Surrogate-model predictions

monoclinic HfO2 (P21/c), one Sc atom in place of a host Hf atom and a single Cu atom replacing Hf side by side / surrogate HSE06 / binding energy for Cu_Hf(+1) + Sc_Hf(0) → Cu_Hf–Sc_Hf(+1): 0.76 eV
α-Al2O3, Ge on Al's site next to Re on Al's site / ML-HSE06 / neutral complex dissociation energy: 0.66 eV
CuAu-type InGaAs2, Ge atom occupying an In site paired with La at an In site, an ordered alloy / ML-HSE06 / binding energy (positive if they attract) (Ge_In(+1) + La_In(0) → Ge_In–La_In(+1)): 0.09 eV
wurtzite AlN, Re_Al-Y_Al pair / surrogate HSE06 / binding energy (attraction positive) for Re_Al(-1) + Y_Al(0) → Re_Al–Y_Al(-1): 0.32 eV